| formula | method | remark | W_sep [J m-2] |
|---|---|---|---|
| c-BN(110) on a hexagonal CaIn₂P₂(10-10) substrate | ML-r²SCAN+rVV10 | this method failed a lab check | 0.4 |
| cubic Rb₂Te(111) on a rhombohedral Ca₂AsI(10-14) substrate | ML-r²SCAN+rVV10 | this method failed a lab check | 0.3 |
| P63/mmc WSe2(0001) on I-42d CuBSe2(101), fit 2 | ML-r²SCAN+rVV10 | this method failed a lab check | 0.4 |
| antifluorite Ir₂P(111) on a trigonal Ge₂Sb₂Te₅(0001) substrate | ML-r²SCAN+rVV10 | this method failed a lab check | 1.4 |
| C40 TaGe₂(0001) on an orthorhombic Sr₂Si(100) substrate | ML-r²SCAN+rVV10 | this method failed a lab check | 1.5 |
| tetragonal MoO₂(001) on a cubic In₂O₃(100) substrate | ML-r²SCAN+rVV10 | this method failed a lab check | 1.9 |
| L21 Co₂FeAl(100) on a rhombohedral Th₃N₄(0001) substrate | ML-r²SCAN+rVV10 | this method failed a lab check | 2.5 |
| cubic CuI(110) on a hexagonal LaSeF(0001) substrate | ML-r²SCAN+rVV10 | this method failed a lab check | 0.4 |
| tetragonal Sn(101) on a cubic YPd₃(111) substrate, coincidence cell 3 | ML-r²SCAN+rVV10 | this method failed a lab check | 2.4 |
| cubic CdTe(110) on a cubic Si(100) substrate | ML-r²SCAN+rVV10 | this method failed a lab check | 1.2 |
| P-3m1 ZrSe2(0001) on P63/mmc Mg(0001) | ML-r²SCAN+rVV10 | this method failed a lab check | 0.8 |
| orthorhombic BiVO₄(010) on a monoclinic ScNbO₄(010) substrate | ML-r²SCAN+rVV10 | this method failed a lab check | 1.3 |
| double perovskite Ca₃WO₆(10-1) on a tetragonal HfH₂(101) substrate, coincidence cell 2 | ML-r²SCAN+rVV10 | this method failed a lab check | 1.9 |
| orthorhombic RuAs₂(010) on a trigonal MgCl₂(0001) substrate | ML-r²SCAN+rVV10 | this method failed a lab check | 0.2 |
| rhombohedral Ni₃Se₂(11-20) on a tetragonal W₂B(001) substrate | ML-r²SCAN+rVV10 | this method failed a lab check | 3.8 |
| Pm-3m SrMg(111) on Fm-3m BaF2(110) | ML-r²SCAN+rVV10 | this method failed a lab check | 0.7 |
| hexagonal Cr₂AlC(0001) on an A-type Nd₂O₃(0001) substrate, coincidence cell 2 | ML-r²SCAN+rVV10 | this method failed a lab check | 1.9 |
| hexagonal Ti₅Si₃(10-10) on a zinc-blende AlSb(100) substrate | ML-r²SCAN+rVV10 | this method failed a lab check | 2.6 |
| I41/amd WB(001) on Cmcm BaZnOS(010) | ML-r²SCAN+rVV10 | this method failed a lab check | 0.9 |
| MAX-phase Ti₂AlN(0001) on a tetragonal CuGaS₂(101) substrate | ML-r²SCAN+rVV10 | this method failed a lab check | 3.1 |
| pyrochlore Ca₂Ta₂O₇(100) on a rock-salt PaAs(100) substrate | ML-r²SCAN+rVV10 | this method failed a lab check | 1.4 |
| Fm-3m NdTe(100) on P213 RuSi(100) | ML-r²SCAN+rVV10 | this method failed a lab check | 2.2 |
| hexagonal Si₃N₄(11-20) on a trigonal Ag₂BaS₂(10-11) substrate | ML-r²SCAN+rVV10 | this method failed a lab check | 1.4 |
| cubic GaSb(110) on a cubic ZnAl₂O₄(100) substrate, coincidence cell 2 | ML-r²SCAN+rVV10 | this method failed a lab check | 1.3 |
| TiSi₂(010) [Cmcm] on a perovskite SrBiO₃(011) substrate | ML-r²SCAN+rVV10 | this method failed a lab check | 3.1 |
| rock-salt LiF(100) on a rock-salt LuN(100) substrate | ML-r²SCAN+rVV10 | this method failed a lab check | 0.5 |
| Fm-3m CaF2(111) on P-3m1 MgO2H2(0001) | ML-r²SCAN+rVV10 | this method failed a lab check | 0.3 |
| tetragonal FePt(001) on a palmierite-type Ba₃V₂O₈(0001) substrate | ML-r²SCAN+rVV10 | this method failed a lab check | 0.8 |
| tetragonal Sr₄P₂O(001) on a SiO₂(100) [P4₁2₁2] substrate | ML-r²SCAN+rVV10 | this method failed a lab check | 2.5 |
| paraelectric BaAl₂O₄(0001) on a rhombohedral CuRhO₂(01-12) substrate | ML-r²SCAN+rVV10 | this method failed a lab check | 1.8 |
| tetragonal Ni₃P(110) on a tetragonal BaO₂(001) substrate | ML-r²SCAN+rVV10 | this method failed a lab check | 1.0 |
| R-3m Sb(0001) on P-3m1 SrZn2As2(0001) | ML-r²SCAN+rVV10 | this method failed a lab check | 0.5 |